Estimates, from a fitted model

# ML-estimated Young's modulus [GPa]; ML-estimated melting temperature [kelvins]; ML-estimated bulk modulus [gigapascals]
Ti0.9Fe0.1: 110 1494 110
C0.9Si0.1B2: 360 2174 180
H3LiPt2O6: 110 970 100
Ti0.8319V0.0531Cr0.112O0.0018: 110 1489 110
Ti2V8S9Br: 130 1820 90
PdSi2: 130 1178 140
PrSn0.7Ge1.3: 90 1356 66
ErSi2B2: 220 1849 140
Mg0.7Cu0.3O: 240 2117 150
K12Ba6Si2Sn3O14: 47 1224 33
Sc5AlSn3: 130 1864 79
Zr5MoC6 [C2/m, #12]: 410 3200 230
CrCuRh: 210 1520 170
Sc3Nb3CO13: 150 1892 170
Fe2Cu2Ni: 150 1289 140
CrFeSrV2: 90 1258 72